ML estimates (not first-principles results):

We ran ML-r²SCAN on Er2ZnS4 [Pnma] (at 300 K) and found that its isotopically pure lattice thermal conductivity is 4.3 W/(m K).
We ran ML-r2SCAN+rVV10 on amorphous Si83Ti9Y8 oxide (remark: a learned potential made the glass) and found that its Young's modulus is 65 GPa.
When MgO(100) (Fm$\bar{3}$m)/TiCoSb(110) (F$\bar{4}$3m) is calculated with ML-r2SCAN+rVV10 (remark: this method failed a lab check), the work of separation is 0.81 J/m².
When the In$_{3}$Fe$_{2}$Rh$_{4}$ (111) surface [I4/mmm] is calculated with ML-r²SCAN, the work function is 4.36 eV.